formula & space group & functional & result \\
\hline
Al(111) (Fm$\bar{3}$m)/Tc(0001) (P6$_{3}$/mmc) junction & - & ML-r²SCAN+rVV10 & contact potential difference V$_{CPD}$ -0.7 eV \\
Pd$_{6}$CuMg$_{8}$Sr$_{3}$ & I4/mmm, No. 139 & ML-r2SCAN meta-GGA & interband part of Im ε(ω) at a photon energy of 1 eV 37 \\
Cr$_{2}$MnSe$_{4}$ & C2/m, No. 12 & ML-r²SCAN and r²SCAN+rVV10 & refractive index 3.4 \\
TiTa4Nb3 & Pmmm & ML-r2SCAN meta-GGA & ΔE$_{f}$ with SOC 0.0 eV per atom \\